Compound & Symmetry & Method & Result \\
\hline
Ca₂Mg₂As₃(310) slab & C2/m, No. 12 & ML-r²SCAN & surface energy 0.71 J m⁻² \\
PrRhGe₃ & I4mm, No. 107 & ML-r²SCAN & ω_p 4.06 eV \\